Provenance: each value below was estimated by a machine-learned model emulating the named method, and none was calculated or measured. Some random noise has been added.

For a Zr–Te defect pair (Zrᵢ–Te_{P}) in zincblende GaP, the surrogate hybrid DFT (HSE06) Eb (neutral defects, > 0 is attractive) is about 0.01 eV.
The short answer is that the surrogate hybrid DFT (HSE06) binding energy of the complex (neutral pair from neutral constituents, isolated defects minus complex) for an As-for-N substitution next to a B interstitial in h-BN is 2.3 eV.
Turning to the F$_{P}$–Ga$_{In}$ center in ZB indium phosphide, the surrogate hybrid DFT (HSE06) complex binding energy (isolated defects minus complex) for neutral pair from neutral constituents amounts to about 0.2 eV.
Next is B on Zn's site next to interstitial Nb in zinc-blende ZnS (F-43m), where surrogate hybrid DFT (HSE06) puts the binding energy of the complex for neutral pair from neutral constituents (energy released on pairing) at 3.0 eV.
The surrogate hybrid DFT (HSE06) data give the binding energy of the complex (neutral defects, positive if bound) for an interstitial Nb atom complexed with Sb substituting for Ti in tetragonal strontium titanium oxide (I4/mcm) as 1.3 eV.
If you need the complex binding energy (positive if bound) for neutral defects for a C–H defect pair (C_i–H_i) in C-type Sc2O3, surrogate hybrid DFT (HSE06) gives 3.6 eV.
Surrogate hybrid DFT (HSE06) puts the binding energy (neutral defects, positive = bound) for a complex of interstitial Fe and interstitial vanadium in A-lanthanum oxide at 2.5 eV.
[surrogate hybrid DFT (HSE06)] The E_bind (isolated defects minus complex) for neutral defects for Hf-site Al neighboring Zr-site Cd (AlHf–CdZr) in monoclinic ordered Hf0.5Zr0.5O2 (Pc, no. 7, an ordered alloy) is 0.16 eV.
Our surrogate hybrid DFT (HSE06) estimate of the E_b (neutral pair from neutral constituents, energy released on pairing) for the Au–Si complex (Au_Cd–Si_Te) in cadmium telluride (CdTe) is 0.29 eV.
The surrogate hybrid DFT (HSE06) binding energy of the complex (neutral defects, isolated defects minus complex) for the H_{N}–Zrᵢ center in AlN (aluminium nitride) is 2.4 eV.
With surrogate hybrid DFT (HSE06), the binding energy of the complex for neutral defects (energy cost of separating the pair) for a complex of Au incorporated on the Cu sublattice and Cl incorporated on the O sublattice (Au_Cu–Cl_O) in cuprite (dicopper oxide) is about 1.8 eV.
